Machine-learning estimates for known or invented materials:

We ran ML-r2SCAN+rVV10 on Pu3TlAg12Cl23 (space group #166) and found that its cohesive energy is 3.29 eV/atom.
We ran ML-r2SCAN on BaAgGe2 (space group #166) and found that its cohesive energy is 3.53 eV/atom.
We ran ML-r2SCAN on ScMgPd4Fe2 (space group #166) and found that its cohesive energy is 4.40 eV/atom.
When CaAg5Al2 (space group #123) is calculated with ML-r2SCAN, the cohesive energy is 3.05 eV/atom.
We ran ML-r2SCAN on CaVB4 (space group Pm) and found that its cohesive energy is 5.77 eV/atom.
We ran ML-r2SCAN on Ti8C3N (space group R-3m) and found that its cohesive energy is 6.38 eV/atom.
When Mg5Cu4Ag (space group P4/mmm) is calculated with ML-r2SCAN, the cohesive energy is 2.78 eV/atom.
We ran ML-r2SCAN+rVV10 on KTlGa2Cl8 (space group #148) and found that its cohesive energy is 3.24 eV/atom.
When Sr3Pd3La8 (space group #71) is calculated with ML-r2SCAN+rVV10, the cohesive energy is 4.06 eV/atom.
When GaNbN (space group #129) is calculated with ML-r2SCAN, the cohesive energy is 5.39 eV/atom.
We ran ML-r2SCAN+rVV10 on Si19H15FO2 (space group #2) and found that its cohesive energy is 3.94 eV/atom.
When V12MoSi3 (space group #47) is calculated with ML-r2SCAN, the cohesive energy is 5.11 eV/atom.
When Mg8RhIr2 (space group #71) is calculated with ML-r2SCAN, the cohesive energy is 3.36 eV/atom.
We ran ML-r2SCAN on VRuP (space group #148) and found that its cohesive energy is 5.51 eV/atom.
We ran ML-r2SCAN+rVV10 on Ba15Mg2ZrSn2As12S4 (space group P21) and found that its cohesive energy is 4.27 eV/atom.
We ran ML-r2SCAN+rVV10 on HfW4S8 (space group #216) and found that its cohesive energy is 5.90 eV/atom.